Surrogate-model predictions

Compound	Space group	System	Method	Binding energy ((N_O–N_O)⁺³ formed from N_O⁺¹ + N_O⁺², > 0 is attractive) [eV]
HfO2	Pca21	N on O's site next to N on O's site	ML-predicted hybrid DFT (HSE06)	3.03